Machine-learning estimates, not calculations

At the surrogate r2SCAN+rVV10 level, C2221 BaNb2O6(021) on Fm-3m BaO(100) shows a W_sep of 0.56 J/m^2.